formula; method; interface energy [J/m²]
TiGa3 on diamond(111); ML-DFT-r2SCAN; 3.0